{"compound": "HfRh2", "space_group": "P63/mmc", "method": "ML-DFT-r2SCAN", "phonon cut-off frequency ν_max [cm⁻¹]": 228}
{"compound": "LaHf3N5", "space_group": "P21/m", "method": "ML-DFT-r2SCAN", "cohesive energy (E_coh) [eV atom⁻¹]": 7.1}
{"compound": "tetragonal MnZnGeBiO6", "space_group": "P422", "method": "ML-r2SCAN+U", "saturation magnetization [T]": 0.05}
{"compound": "monoclinic CrWMo", "space_group": "Cm", "method": "ML-DFT-r2SCAN", "reflectance at 550 nm [%]": 59}
{"compound": "La2Nb3V2Sn3S20", "space_group": "R3", "method": "ML-r2SCAN+rVV10", "Pugh's ratio B/G": 2.1}
{"compound": "Cu(NH3)2C2O4", "space_group": "C2/c", "method": "ML-r2SCAN+U+rVV10", "VB1–VB2 splitting in the spin channel of the VBM [eV]": 0.02}
{"compound": "SrCuIn5", "space_group": "Cm", "method": "ML-DFT-r2SCAN", "theoretical density [g/cc]": 6.9}
{"compound": "amorphous Nb57Y43", "method": "ML-DFT-r2SCAN", "remark": "a learned potential made the glass", "average CN": 12}
{"compound": "tetragonal ScMnO", "space_group": "P4/nmm", "method": "ML-DFT-r2SCAN", "absorptive part of the interband relative permittivity at 5 eV": 4.9}
{"compound": "tetragonal Y4Pt", "space_group": "I4/m", "method": "ML-DFT-r2SCAN", "Q_LSP (−ε′/ε″) at 633 nm": 0.1}
{"compound": "rhombohedral Cu2NiWO6", "space_group": "R3", "system": "absolute temperature 300 K", "method": "ML-r2SCAN+U", "κ-weighted median phonon speed [km/s]": 2.8}
{"compound": "tetragonal TlSiIrO6", "space_group": "P42nm", "method": "ML-r2SCAN shifted to the HSE06 gap", "ordinary index no at 589 nm (E ⊥ c)": 3.6}
{"compound": "Sr4Sb2S", "space_group": "I4/mmm", "method": "ML-r2SCAN with spin–orbit coupling", "valence-band spin splitting [meV]": 0.0}
{"compound": "triclinic KCaLa2GaSe4N", "space_group": "P-1", "method": "ML-DFT-r2SCAN", "elastic stiffness constant C44 [GPa]": 21}
{"compound": "CaNiH3BAs2O10", "space_group": "C2/c", "method": "ML-r2SCAN+U", "VB1–VB2 splitting in the spin channel of the VBM [eV]": 0.01}
{"compound": "Sn4TeSe4", "space_group": "I4/m", "method": "ML-r2SCAN+rVV10", "tensile modulus [GPa]": 44}